Learned estimates of DFT results for real and hypothetical materials:

| compound | space group | system | theory | remark | result |
|---|---|---|---|---|---|
| GaSb3O6 | #36 | (100) surface | ML-r2SCAN | - | ionisation energy 6.0 eV |
| KHF2 (potassium bifluoride) | #140 | - | ML-HSE06 | - | optical dielectric constant 1.9 |
| P4/nmm BaHfN2(001) on P21/c Ba2TiO4(10-1) | - | - | ML-r2SCAN+rVV10 with HSE06 band edges | - | valence-band offset (BaHfN2 minus Ba2TiO4) 3.3 eV |
| amorphous Fe81B14In5 | - | - | ML-r2SCAN | a learned potential made the glass | dens. 7.5 g cm⁻³ |